Surrogate-model predictions for real and hypothetical materials (not first-principles results).

[ML-r2SCAN+rVV10] TlGaSe2 (C2/c), (112) surface: ionization energy = 5.51 eV
[ML-r2SCAN meta-GGA] AlGe2N3 (Cc), (1 0 0) slab: ionization energy = 5.31 eV
[ML-r2SCAN+rVV10] Al2HfS5 (Cmc21), (0 1 0) slab: ionization energy = 6.79 eV
[ML-r2SCAN meta-GGA] ordered Hf0.5Ti0.5O2 (Cmmm), (0 1 0) slab: ionization energy = 7.54 eV
[ML-r2SCAN meta-GGA] AlNiS7Y3 (P63), (10-12) slab: ionization energy = 5.15 eV
[ML-r2SCAN+rVV10] Se4Sn3Te8Tl6 (Cm), (2 0 -1) slab: ionization energy = 4.89 eV
[ML-r2SCAN+rVV10] beta-ClHOZn, (0 0 1) slab: ionization energy = 7.26 eV
[ML-r2SCAN meta-GGA] BaSr2CaGeN4 (Pnna), (001) surface: ionization energy = 1.94 eV
[ML-r2SCAN meta-GGA] As3Ga5Te3 (P1), (1 0 2) slab: ionization energy = 5.24 eV
[ML-r2SCAN meta-GGA] C7O16Sn (Immm), (0 1 0) slab: ionization energy = 8.43 eV
[ML-r2SCAN+rVV10] HgO2Sr (C2/m), (1 1 -1) slab: ionization energy = 4.92 eV
[ML-r2SCAN+rVV10] BeO2Sr (Pnma), (1 0 1) slab: ionization energy = 4.40 eV
[ML-r2SCAN meta-GGA] MoNb3O8Tm (Cmcm), (0 0 1) slab (remark: 4f levels left out): ionization energy = 2.70 eV
[ML-r2SCAN+rVV10] AcNa2S4Y (P2/m), (1 1 -4) slab: ionization energy = 5.12 eV
[ML-r2SCAN meta-GGA] Li4ZnCdGe2Se4S4 (R3m), (01-18) surface: ionization energy = 5.72 eV
[ML-r2SCAN+rVV10] Cu2S3Si (Cmc21), (0 2 1) slab: ionization energy = 5.30 eV
[ML-r2SCAN+rVV10] Al3O4(OH) (Cc), (010) surface: ionization energy = 6.14 eV
[ML-r2SCAN+rVV10] CrGeTe3 (chromium germanium tritelluride) (R-3), (0001) slab: ionization energy = 5.30 eV
[ML-r2SCAN meta-GGA] AlB2BiO6 (R-3), (11-20) slab: ionization energy = 6.84 eV
[ML-r2SCAN meta-GGA] Ge4S18Si5 (C2), (1 0 1) slab: ionization energy = 6.18 eV
[ML-r2SCAN meta-GGA] Ga2O9PdSc2Si (P-3m1), (0001) slab: ionization energy = 6.39 eV
[ML-r2SCAN meta-GGA] HgO4SiTl2 (Fmm2), (0 1 0) slab: ionization energy = 5.28 eV
[ML-r2SCAN+rVV10] Cs2TiI4F2 (I4/mmm), (101) surface: ionization energy = 5.85 eV
[ML-r2SCAN+rVV10] AgCl6Rb2Y (P21/c), (0 1 0) slab: ionization energy = 6.69 eV
[ML-r2SCAN meta-GGA] N4Sr4Zr (P-1), (1 0 1) slab: ionization energy = 1.97 eV
[ML-r2SCAN+rVV10] Ag8Mg5Na2Pb5S20 (I-4), (1 2 0) slab: ionization energy = 5.37 eV
[ML-r2SCAN meta-GGA] Dy2O2(SO4) (dysprosium oxysulfate) (C2/c), (0 0 1) slab (remark: 4f levels left out): ionization energy = 6.20 eV
[ML-r2SCAN meta-GGA] Mg2TiNbO5N (Pbca), (001) surface: ionization energy = 6.23 eV
[ML-r2SCAN meta-GGA] ordered ZnTe0.75Se0.25 (P-43m), (1 1 0) slab: ionization energy = 5.57 eV
[ML-r2SCAN meta-GGA] Ra2SiO4 (Pnma), (211) surface: ionization energy = 4.52 eV
[ML-r2SCAN+rVV10] B2Se4Sr (Cccm), (0 1 1) slab: ionization energy = 5.84 eV
[ML-DFT (PBEsol)] GeNiO3 (P-31m), (2-1-11) slab: ionization energy = 6.21 eV